ML-DFT-r2SCAN gives a (001)-oriented surface of BaLaGaTiO6 [P2_1/m] (from the bulk band edges) an ionisation energy of 5.24 eV. ML-DFT-HSE06 gives the (021) surface of LiGaCl4 [P21/c] (from the bulk band edges) an ionisation energy of 9.05 eV. ML-DFT-r2SCAN gives the (112) surface of KBa2O(PO4) [I4/mcm] (from the bulk band edges) an ionisation energy of 2.51 eV. ML-DFT-HSE06 gives a (0001)-oriented surface of Li4ThTe4 [P-3m1] (from the bulk band edges) an ionisation energy of 4.89 eV.